1. CsBa₃Ga₆Cu₂AgBr₂₂ (space group P1̄, triclinic): ML-HSE06 predicted electronic band gap 3.00 eV
2. YPdCuSn (space group F-43m): ML-r2SCAN E_f -0.62 eV per atom
3. AgSn gate on a-ZrO₂: ML-r2SCAN (remark: a learned potential made the glass) unrelaxed Wad 0.39 J/m2
4. C₉H₈Cl₃NO₂(011̄) surface (space group P1̄, triclinic): ML-r2SCAN+rVV10 valence band maximum below the vacuum level 5.76 eV
5. BaCa₃Tl₂CdF₁₄ (space group P4/mmm, tetragonal): ML-r2SCAN hole effective mass 3.7 m_e
6. amorphous As28Ge10Si4Se41Te17: ML-HSE06 (remark: a learned potential made the glass) predicted electronic gap not counting tail states 1.94 eV
7. Cs₃O(SbF₆) (space group P4/mbm, tetragonal): ML-HSE06 predicted electronic band gap 4.99 eV
8. glassy zirconium lanthanum hafnium oxide (Zr₀.₅₇La₀.₂₉Hf₀.₁₄O₁.₈₅₅): ML-r2SCAN+rVV10 (remark: a learned potential made the glass) formation energy E_f -3.73 eV per atom